Predictions of a model fitted to DFT for materials that may not exist (not calculations).

Q: What does ML-r²SCAN give for the (100) surface of BeSe in P42/mnm (from the bulk band edges)?
A: The E$_{vac}$ − E$_{VBM}$ is 6.26 eV.

Q: What does ML-r²SCAN give for PoTeSe in #36?
A: The formation energy per atom is -0.08 eV atom⁻¹.

Q: What does ML-r²SCAN+rVV10 give for the (101) face of Sm$_2$S$_3$ in #62 (from the bulk band edges) (remark: 4f levels left out)?
A: The E$_{vac}$ − E$_{VBM}$ is 5.60 eV.

Q: What does ML-r²SCAN give for Y2Ti3InGe4 in P-4m2?
A: The shear modulus is 53 GPa.